Surrogate-model predictions

film of K(110) on Sb(01$\bar{1}$5) by ML-r²SCAN+rVV10 -> ideal work of separation 1.01 J m⁻²
film of Co$_2$MnGa(110) on CuAu$_3$(110) by ML-r²SCAN+rVV10 -> ideal work of separation 3.24 J m⁻²
film of ScSi(010) on CaO$_2$H$_2$(0001) by ML-r²SCAN+rVV10 (remark: this method failed a lab check: work of separation) -> ideal work of separation 0.77 J m⁻²
film of Sr$_2$Nb$_5$O$_9$(001) on ErSb(100) by ML-r²SCAN+rVV10 -> ideal work of separation 1.73 J m⁻²
film of TmIn$_3$(110) on Mg$_2$Sn(110) by ML-r²SCAN+rVV10 (remark: this method failed a lab check: work of separation) -> ideal work of separation 1.52 J m⁻²
film of ScNi$_2$(111) on SrCaGe(001) by ML-r²SCAN+rVV10 (remark: this method failed a lab check: work of separation) -> ideal work of separation 2.25 J m⁻²
film of CaUO$_4$(01$\bar{1}$2) on Sb$_2$Te$_3$(0001) by ML-r²SCAN+rVV10 -> ideal work of separation 0.24 J m⁻²
film of Pd$_7$Se$_2$(10$\bar{1}$) on LaCd(100) by ML-r²SCAN+rVV10 -> ideal work of separation 3.88 J m⁻²
film of TaSb$_2$(10$\bar{1}$) on Ti$_4$O$_5$(101) by ML-r²SCAN+rVV10 -> ideal work of separation 2.03 J m⁻²
film of InSb(111)A on BaTe$_3$(100) by ML-r²SCAN+rVV10 -> ideal work of separation 0.87 J m⁻²
film of Pt(100) on PbI$_2$(0001) [4H polytype] by ML-r²SCAN+rVV10 (remark: this method failed a lab check: work of separation) -> ideal work of separation 0.91 J m⁻²
film of Nb$_2$Se$_3$(10$\bar{1}$) on Au(110) by ML-r²SCAN+rVV10 -> ideal work of separation 1.01 J m⁻²
film of RbHoS$_2$(0001) on Ba$_2$ZrO$_4$(001) by ML-r²SCAN+rVV10 -> ideal work of separation 0.27 J m⁻²
film of GeAsSe(001) on 4H SiC(11$\bar{2}$0) by ML-r²SCAN+rVV10 -> ideal work of separation 0.99 J m⁻²
I4/mcm Mo5Ge3(101) on Fm-3m Ag(110) by ML-r²SCAN+rVV10 -> ideal work of separation 2.2 J m⁻²
film of Al(100) on ZnIn$_2$Te$_4$(100) by ML-r²SCAN+rVV10 (remark: this method failed a lab check: work of separation) -> ideal work of separation 0.5 J m⁻²